Estimates for ideal, clean interfaces

Within ML-estimated r²SCAN+rVV10, rhombohedral B<sub>13</sub>C<sub>2</sub>(0001) on top of hexagonal YCu<sub>5</sub>(0001) is found to have a work of separation W<sub>sep</sub> of 3.55 J/m2.
Within ML-estimated r²SCAN+rVV10, Pm-3m PbTiO3(100) on Cmcm La3TaO7(100) is found to have a work of separation W<sub>sep</sub> of 1.83 J/m2.
Within ML-estimated r²SCAN+rVV10, Cu3Au-type VIr<sub>3</sub>(100) on top of CsCl-type VTc(111) is found to have a work of separation W<sub>sep</sub> of 5.4 J/m2.
Fm-3m Pd(100) on Pna21 BiInO3(110) was studied in ML-estimated r²SCAN+rVV10 (remark: this method failed a lab check: work of separation), where its work of separation W<sub>sep</sub> equals 1.11 J/m2.
Within ML-estimated r²SCAN+rVV10, P63/mmc Mg(10-10) on Fm-3m Ni(100) is found to have a work of separation W<sub>sep</sub> of 3.19 J/m2.
Within ML-estimated r²SCAN+rVV10, orthorhombic Ca<sub>3</sub>SiO(100) on top of rhombohedral KErTe<sub>2</sub>(10-14) is found to have a work of separation W<sub>sep</sub> of 0.79 J/m2.
cubic Ir<sub>3</sub>Ge<sub>7</sub>(100) on top of cubic Rb<sub>2</sub>Te(110) was studied in ML-estimated r²SCAN+rVV10 (remark: this method failed a lab check: work of separation), where its work of separation W<sub>sep</sub> equals 0.76 J/m2.
R-3m Bi(01-12) on P-421m BaSe3(001) was studied in ML-estimated r²SCAN+rVV10 (remark: this method failed a lab check: work of separation), where its work of separation W<sub>sep</sub> equals 0.4 J/m2.
tetragonal HfSiS(001) on top of rock-salt ThGe(100) was studied in ML-estimated r²SCAN+rVV10, where its work of separation W<sub>sep</sub> equals 0.74 J/m2.
Within ML-estimated r²SCAN+rVV10, hexagonal WC(10-10) on top of delafossite PtCoO<sub>2</sub>(01-12) is found to have a work of separation W<sub>sep</sub> of 3.02 J/m2.
scheelite-structured HfGeO<sub>4</sub>(001) with an Y(0001) overlayer was studied in ML-estimated r²SCAN+rVV10 (remark: this method failed a lab check: a work of adhesion's change between two substrates), where its work of separation W<sub>sep</sub> equals 3.65 J/m2.
the Fm-3m cadmium fluoride (110)/Fm-3m thallium hexachloroplatinate (110) interface was studied in ML-estimated r²SCAN+rVV10, where its work of separation W<sub>sep</sub> equals 0.33 J/m2.